## CsLiMgH4 (space group P-3m1, no. 164)
ML-r2SCAN meta-GGA results
average lattice thermal conductivity κL at 300 K without isotope scattering (Boltzmann transport equation, r2SCAN): 4 W/mK

## (601)-oriented GaAs surface (space group Pbam, no. 55)
ML-r²SCAN+rVV10 results
surface energy γ: 0.7 J m-2

## film of Zr3Ta on a-HfO2
ML-r2SCAN meta-GGA results
remark: a learned potential made the glass
unrelaxed work of separation: 3.7 J m-2

## K2O(111) [Fm-3m] with a Nb3Te(111) [Pm-3n] overlayer
ML-r²SCAN+rVV10 with HSE06 band edges results
remark: this method failed a lab check
n-type Schottky barrier height: 0.5 eV

## MgLa2Sb (space group P4/mmm, no. 123)
ML-r2SCAN meta-GGA results
plasma frequency: 2.9 eV

## (010)-oriented SrYAlZrO6 surface (space group Pc, no. 7)
ML-r2SCAN meta-GGA results
surface energy γ: 1.4 J m-2

## ZnInBiSe4 (space group P21), at 300 K
ML-r2SCAN meta-GGA results
kL (no isotope scattering): 1.1 W/mK

## Ba2Nd2Cu4RhO12 (space group P21/c, no. 14)
ML-r2SCAN meta-GGA results
remark: 4f levels left out
estimated energy gap: 0.0 eV

## (10-17)-oriented Sr2Al4GeTe10 surface (space group R-3, no. 148)
ML-r²SCAN+rVV10 results
surface energy γ: 0.3 J m-2

## Sr6CaMg4Ni16 (space group Cm, no. 8)
ML-HSE06 hybrid DFT results
estimated energy gap: 0.0 eV

## Ti5Te4 on Ge(001)
ML-r²SCAN with HSE06 band edges results
remark: this method failed a lab check
n-type Schottky barrier height: 0.6 eV

## (010)-oriented LaNi4Zn surface (space group Cmmm, no. 65)
ML-r2SCAN meta-GGA results
surface energy γ: 1.6 J m-2

## amorphous SiO2/HfO2 with a mixed-oxide dipole layer (50% Ce, 50% Sc)
ML-r2SCAN meta-GGA results
remark: a learned potential made the glass; this method failed a lab check; the HfO2 is largely crystalline
gate threshold voltage shift: -0.38 V

## (010)-oriented YIn4GaN6 surface (space group Pmc21, no. 26)
ML-r2SCAN meta-GGA results
surface energy γ: 1.4 J m-2

## Sr2Cu2Ga (space group Immm), (011) surface
ML-r²SCAN+rVV10 results
surface energy γ: 0.7 J m-2

## Sc2HgS (space group Cmcm)
ML-r2SCAN meta-GGA results
ρ(300 K): 49 uOhm cm

## a-Si0.47Ta0.32Sc0.21O2.06
ML-r2SCAN meta-GGA results
remark: a learned potential made the glass
estimated bandgap with tail states: 4.0 eV

## BaTiO3(010) [Amm2]/HgCdTe2(100) [P-4m2] [zincblende (110)] interface
ML-r²SCAN+rVV10 with HSE06 band edges results
valence-band edge of BaTiO3 above that of HgCdTe2: -2.5 eV

## Rh (space group Fm-3m, no. 225), dilute-limit Mo incorporation
ML-r2SCAN meta-GGA results
solution enthalpy referenced to the pure solute element: -1.0 eV

## a-Sr0.94Si0.06O1.06
ML-r²SCAN with HSE06's shift results
remark: a learned potential made the glass; this method failed a lab check
estimated optical band gap Eg from the Tauc plot: 3.8 eV

## CaV(BO3)2 (space group P-1)
ML-r²SCAN+U results
bulk modulus B: 135 GPa

## Mn4O4(HBr)2(H5O2)(OH)4Br5 (space group P-1, no. 2)
ML-r²SCAN+rVV10 results
estimated energy gap: 0.5 eV

## CaZrWO6 (space group P-31c, no. 163)
ML-r2SCAN meta-GGA results
effective mass of holes: 4 mₑ

## LaRu2 on 6H-SiC(0001)
ML-r²SCAN with HSE06 band edges results
remark: this method failed a lab check
n-type Schottky barrier height: 0.9 eV

## film of AlSi3 on a-Al2O3, with 4.5 interfacial O atoms per nm²
ML-r2SCAN meta-GGA results
remark: a learned potential made the glass
unrelaxed work of separation: 2.5 J m-2

## WRu on amorphous SiO2
ML-r2SCAN meta-GGA results
remark: a learned potential made the glass
unrelaxed work of separation: 1.2 J m-2

## KNaNb2O8 (space group Cmc21, no. 36)
ML-HSE06 hybrid DFT results
estimated energy gap: 3.9 eV

## (10-14)-oriented Eu2ZnAl3 surface (space group P63/mmc, no. 194)
an ML model of the study of adsorption in HSE06 (starting from r²SCAN's structures) results
nitrogen adsorption energy calculated with the HSE06 hybrid functional: -1.3 eV

## Cr3PdPt2O15 (space group C2/c, no. 15)
ML-r²SCAN and HSE06 results
static relative permittivity: 10

## Mn2AsTe (space group P-6m2, no. 187)
ML-r2SCAN meta-GGA results
estimated energy gap: 0.0 eV

## amorphous Sb15Si12Te73
an ML model of a learned potential results
density: 5.4 g/cc

## a-Ti0.41Al0.23Si0.19Ge0.17O1.89
ML-r²SCAN with HSE06's shift results
remark: a learned potential made the glass; this method failed a lab check
estimated optical band gap Eg from the Tauc plot: 4.4 eV